At the ML-r2SCAN level, the (100) surface plane of cubic Mg6Si2N [Fm-3m, No. 225] shows an adsorption energy of OH by r2SCAN of -2.02 eV.

According to ML-RPBE, the (10-17) surface plane of rhombohedral KHf4S8 [R-3m, No. 166] has an adsorption energy of N by RPBE of 0.56 eV.

At the ML-RPBE level, the (201) surface plane of orthorhombic Sc3VC4 [Cmmm, No. 65] shows an adsorption energy of H by RPBE of -0.93 eV.

According to an ML model of the study of adsorption in HSE06 (starting from r2SCAN's structures), the (100) surface of PbZrO3 [Amm2] has an adsorption energy of H by HSE06 of 0.06 eV.

According to ML-r2SCAN, the (0001) surface plane of Zr2GaC MAX phase has an adsorption energy of S by r2SCAN of -3.88 eV.

According to an ML model of the study of adsorption in HSE06 (starting from r2SCAN+rVV10's structures), the (100) surface plane of orthorhombic CaMgP4Ru8 [Pnma, No. 62] has an adsorption energy of CO by HSE06 of -2.43 eV.

According to ML-r2SCAN, the (211) surface plane of cubic Sc3Ni6Ge2 [Im-3m, No. 229] has an adsorption energy of H by r2SCAN of -1.24 eV.

At the ML model of the study of adsorption in HSE06 (starting from r2SCAN's structures) level, the (112) surface of Sc2Cu2Fe3 [Cmcm] shows an adsorption energy of S by HSE06 of -3.07 eV.

According to ML-RPBE, the (0001) surface of ZrNb2C2 [R-3m] has an adsorption energy of H2O by RPBE of -0.88 eV.

According to an ML model of the study of adsorption in HSE06 (starting from r2SCAN's structures), the (10-10) surface plane of hexagonal zinc germanium nitride (ZnGeN2) [P6_3mc, No. 186] has an adsorption energy of F by HSE06 of 0.39 eV.

According to ML-r2SCAN, the (111) surface plane of cubic LiZr3Pt2N [Fd-3m, No. 227] has an adsorption energy of S by r2SCAN of -3.68 eV.

At the ML-r2SCAN level, the (010) surface plane of orthorhombic CrMoO4 [Cmmm, No. 65] shows an adsorption energy of F by r2SCAN of -0.63 eV.

At the ML-r2SCAN level, the (100) surface plane of orthorhombic MnNiSnO4 [Imm2, No. 44] shows an adsorption energy of H by r2SCAN of -0.61 eV.

At the ML-RPBE level, the (110) surface plane of orthorhombic Ag2CdSiSe4 [Pmn2_1, No. 31] shows an adsorption energy of S by RPBE of 0.94 eV.

At the ML-RPBE level, the (010) surface plane of orthorhombic Cr3Ge7 [Cmmm, No. 65] shows an adsorption energy of H by RPBE of 0.16 eV.

According to ML-RPBE, the (100) surface plane of monoclinic Y4N [C2/m, No. 12] has an adsorption energy of NH2 by RPBE of -1.74 eV.